These calculated values have been blurred a little, so none is exact.

Question: For Sr on Hf's site next to W on Hf's site in HfZrO4 (Pc, an ordered alloy) (remark: some electrons of Sr_Hf–W_Hf(-5) may be the host's own; Sr_Hf–W_Hf(-5) may not be converged), what is the trap level E_t − E_v (5-/3-) in approximate DFT-r2SCAN? Answer: 3.97 eV.
The ΔE_seg per defect that approximate LDA (Quantum ESPRESSO, on a learned potential's structure) assigns to a Σ3 (110) twist grain boundary in Mo with O at interstitial site 1 is -1.3 eV.
Within approximate DFT-HSE06, the complex binding energy (positive means attraction) for E_F at midgap for B on C's site next to N on C's site in C (Fd-3m) comes to 1.8 eV.
In the case of Zn substituting for Al or In at the In₀.₅Al₀.₅As/InP(001) interface (1.43×10¹⁴ per cm²), the dopant energy in bulk In₀.₅Al₀.₅As relative to bulk InP from approximate DFT-HSE06 is -0.26 eV.
In this work, the complex binding energy (positive means attraction) for B_Si⁻ + N_O⁰ ⇌ (B_Si–N_O)⁻ for the B-N pair (BSi–NO) in zircon-type HfSiO₄ at the approximate PBE0 level is about 0.80 eV.
Modelling the S-vacancy pair (SN–VGa) in wurtzite GaN (remark: S_N–v_Ga can rearrange into a lower defect) with approximate DFT-HSE06, one finds that the complex binding energy (positive means attraction) for S_N⁺ + V_Ga²⁻ ⇌ (S_N–V_Ga)⁻ is about 2.43 eV.
Question: For As migration by the interstitial mechanism in Al2O3 (R-3c, corundum, charge +5) (remark: r2SCAN's barrier changed by +0.56 eV from the smaller supercell to the larger, so it may not be converged in the cell's size), what is the migration barrier in all three dimensions in approximate DFT-HSE06? Answer: 4.12 eV.
Approximate DFT-HSE06 complex binding energy (positive means attraction) for E_F at the CBM for Hf on Al's site next to Ti on Al's site in wurtzite AlN (P63mc): about 0.5 eV.
